Estimates, from a fitted model

Columns: ML-estimated enthalpy of formation [eV/atom]; ML-estimated temperature of fusion [kelvin]; ML-estimated Young's modulus [GPa]
Nd2Ni5Rh4 (space group C2/m): -0.36, 1541, 152
AlS2: -1.1, 1166, 75
YTi13: -0.03, 1697, 111
Ba0.985Al0.015O: -2.9, 2121, 93
Ta4Zn5: -0.13, 1622, 239
CdCo: 0.12, 1155, 109
Rb4Ni3Pb2I6Cl12: -1.2, 653, 19.6
LiCuN: -0.17, 1089, 123